Estimated by a model fitted to DFT

Formula & Space group & Case & Method & Remark & Ε(+2/+1) referenced to the valence band edge [eV] \\
\hline
alpha-Al2O3 & R-3c & one Co atom in an interstitial position next to Cl substituting for O & ML-predicted HSE06 & shallow levels aren't counted & 6.12 \\